Estimates from a network trained on simulations for known or invented materials (not simulated directly).

[ML-r²SCAN] Ti3Cu4/GaSb(001) Schottky contact: interface energy = 0.11 J/m²
[ML-r²SCAN] TiS/AlN(000-1) Schottky contact: interface energy = 1.49 J/m²
[ML-r²SCAN] VNi3/AlN(0001) Schottky contact: interface energy = 2.54 J/m²
[ML-r²SCAN] CuTe/BP(001) Schottky contact: interface energy = 0.85 J/m²
[ML-r²SCAN] Mg2Y/O-terminated diamond(001) Schottky contact: interface energy = -6.10 J/m²
[ML-r²SCAN] ErH2/AlGaN2(10-10) Schottky contact: interface energy = 0.57 J/m²
[ML-r²SCAN] Ti3Sb on CdS(0001): interface energy = -0.92 J/m²
[ML-r²SCAN] LaSi/InGaAs2(001) Schottky contact: interface energy = -0.88 J/m²
[ML-r²SCAN] AuZn/diamond(001) Schottky contact: interface energy = 4.30 J/m²
[ML-r²SCAN] V2Ga5/AlGaAs2(110) Schottky contact: interface energy = 1.14 J/m²
[ML-r²SCAN] Ho/ZnO(0001) Schottky contact: interface energy = -7.10 J/m²
[ML-r²SCAN] Pd3P on ZnSe(001): interface energy = 0.92 J/m²
[ML-r²SCAN] MgB2/AlGaAs2(001) Schottky contact: interface energy = 0.63 J/m²
[ML-r²SCAN] ZrIr3/GaAs(110) Schottky contact: interface energy = 0.62 J/m²
[ML-r²SCAN] V2H/AlGaSb2(001) Schottky contact: interface energy = 0.97 J/m²
[ML-r²SCAN] Lu3Si5/Ga2AsP(110) Schottky contact: interface energy = 0.04 J/m²
[ML-r²SCAN] Y2Au/c-BN(110) Schottky contact: interface energy = 2.25 J/m²
[ML-r²SCAN] Pt3Ga on diamond(111): interface energy = 3.50 J/m²
[ML-r²SCAN] PdZn/InAlAs2(001) Schottky contact: interface energy = 0.89 J/m²
[ML-r²SCAN] WB/Cd2SeTe(001) Schottky contact: interface energy = 1.90 J/m²
[ML-r²SCAN] CuAl on Ga2AsP(001): interface energy = 1.03 J/m²
[ML-r²SCAN] Fe3Ge/AlGaN2(000-1) Schottky contact: interface energy = 2.66 J/m²
[ML-r²SCAN] MoPt2Si3/CdZnTe2(110) Schottky contact: interface energy = 0.92 J/m²
[ML-r²SCAN] Pd3B/BAs(110) Schottky contact: interface energy = 1.04 J/m²
[ML-r²SCAN] RhSi on F-terminated diamond(111): interface energy = -3.89 J/m²
[ML-r²SCAN] ScSi/N-terminated diamond(111) Schottky contact: interface energy = 3.79 J/m²
[ML-r²SCAN] Ni2Ge/GaN(10-10) Schottky contact: interface energy = 1.70 J/m²
[ML-r²SCAN] CoSn2/Ga2AsSb(110) Schottky contact: interface energy = 0.59 J/m²
[ML-r²SCAN] ZrZn2/O-terminated diamond(110) Schottky contact: interface energy = -2.65 J/m²
[ML-r²SCAN] Zn/diamond(110) Schottky contact: interface energy = 3.83 J/m²
[ML-r²SCAN] Rh/Ga2AsSb(110) Schottky contact: interface energy = -0.45 J/m²
[ML-r²SCAN] Sb/CdS(10-10) Schottky contact: interface energy = 0.59 J/m²